All values below are estimates from a machine-learned model of what the named method would give, not calculations or measurements. Some random noise has been added.

Using surrogate r2SCAN, we find that the bulk-to-interface segregation energy for an extra N atom between lattice sites placed at the amorphous Sc0.9Al0.1O1.5-on-Si(001) interface (remark: an idealized interface; a learned potential made the glass) is -2.09 eV.
The segregation energy (final minus initial energy as the dopant leaves the semiconductor interior for the best interface site) that surrogate r2SCAN assigns to the Ti2N (relaxed from COD 1100031)/Si(001) heterointerface hosting one Te atom in place of a host Si atom (remark: an idealized interface) is -2.31 eV.
We report the surrogate r2SCAN segregation energy (energy change on moving the dopant from inside the semiconductor to its most stable interface site) for an interface between V2C and Si(001) containing an interstitial vanadium atom (remark: an idealized interface) as -2.4 eV.
In the case of one Nb atom in an interstitial position at the plane of contact between Nb3Rh and SiGe(110) (remark: an idealized interface), the dopant segregation energy from surrogate r2SCAN is -3.2 eV.
What does surrogate r2SCAN give for the dopant segregation energy (positive if the dopant prefers the semiconductor interior to every interface site) of Se at a site normally held by Si at the boundary between Si(110) and a film of Zn (remark: an idealized interface)? -2.2 eV.
The short answer is that the surrogate r2SCAN energy of segregation (dopant at the optimal interface site minus dopant in the semiconductor) for substitutional N at the interface between Ti5Ge3 and Ge(001) (remark: an idealized interface) is -3.90 eV.
